Calculated results with some random noise added

The first-neighbour pair formed by the Ca_Al substitutional defect and a single La atom replacing Al in α-Al2O3 in R-3c was studied in approximate HSE06, where its charge-neutral pair binding energy equals 0.75 eV. N on O's site next to Ta on Hf's site in HfO2 in Pca21 was studied in approximate HSE06 (remark: the host may rearrange around N_O–Ta_Hf(+6); N_O–Ta_Hf(+6) may not be converged; the host may rearrange around N_O(+5); N_O(+5) may not be converged), where its binding energy associated with N_O(+5) + Ta_Hf(+1) → N_O–Ta_Hf(+6) equals -0.34 eV. Within approximate HSE06, the Ca_Ga-Cd_Ga pair in alpha-GaN is found to have a binding energy (positive if they attract) (Ca_Ga(+1) + Cd_Ga(0) → Ca_Ga–Cd_Ga(+1)) of 0.3 eV. Within approximate HSE06, Hf on Zr's site next to interstitial F in monoclinic ZrO2 (remark: Hf_Zr–F_i can rearrange into a lower defect; F_i can rearrange into a lower defect) is found to have a binding energy at E_F = mid-gap of -0.25 eV. Within approximate HSE06, substitutional F on the O sublattice beside a F atom occupying an O site in rhombohedral LaAlO3 is found to have a binding energy evaluated at the valence band's top of -0.11 eV. Within approximate HSE06, a nearest-neighbor pair of a zirconium atom occupying a lanthanum site and silicon in place of one lanthanum atom in hexagonal La2O3 (remark: the host may rearrange around Si_La–Zr_La(-2)) is found to have a fixed-charge binding energy (q = -2) of 0.89 eV. Within approximate HSE06, substitutional Nb on the Mo site immediately neighbouring a single C atom replacing S in bulk 2H-MoS2 is found to have a binding energy when E_F lies at mid-gap of -0.09 eV. An extra Cu atom between lattice sites as a nearest neighbour of Mg at a site normally held by Si in α-quartz SiO2 was studied in approximate HSE06 (remark: Mg_Si–Cu_i(+1) can rearrange into a lower defect; Mg_Si–Cu_i can rearrange into a lower defect; the host may rearrange around Mg_Si(0)), where its binding energy for Mg_Si(0) + Cu_i(+1) → Mg_Si–Cu_i(+1) equals 3.08 eV. Within approximate HSE06, Be on Ga's site next to Si on Ga's site in monoclinic Ga2O3 is found to have a binding energy (positive if they attract) (between neutral defects) of 3.88 eV. Within approximate HSE06, the Mg_Si-F_i complex in 4H-SiC is found to have a binding energy evaluated at the valence band's top of 1.52 eV. Within approximate HSE06, Mg on the B sublattice in the first coordination shell of Al occupying one B site in bulk hexagonal BN (remark: Al_B–Mg_B(+1) has rearranged away from the named sites) is found to have a binding energy of the pair in charge state +1 of 1.27 eV. Within approximate HSE06, the nearest-neighbour pair of substitutional C on the O site and a single Ti atom replacing Hf in Hf0.5Zr0.5O2 in hafnia's polar orthorhombic form, with Hf and Zr in alternate (001) planes is found to have an energy gain upon C_O(-2) + Ti_Hf(0) → C_O–Ti_Hf(-2) of 0.73 eV.